| Formula | Space group | Functional | ΔEf [eV/atom] |
|---|---|---|---|
| MgCdCr4Se8 | F-43m | ML-r²SCAN | -0.93 |